In0.3125Ga0.6875P/aluminum arsenide interface on a (001) ZnSe substrate by ML-HSE06 + spin-orbit coupling (remark: this method failed a lab check) -> electron barrier from the first layer into the second -0.15 eV
Al0.125Ga0.875As/Si0.46875Ge0.53125 interface on a (001) Ge substrate by ML-HSE06 + spin-orbit coupling (remark: this method failed a lab check) -> electron barrier from the first layer into the second -0.30 eV
indium phosphide/Al0.375Ga0.625As0.6875P0.3125 interface on a (001) GaAs0.3125Sb0.6875 substrate by ML-HSE06 + spin-orbit coupling (remark: this method failed a lab check) -> electron barrier from the first layer into the second 0.26 eV
germanium/indium phosphide interface on a (001) InAs substrate by ML-HSE06 + spin-orbit coupling (remark: this method failed a lab check) -> electron barrier from the first layer into the second 0.38 eV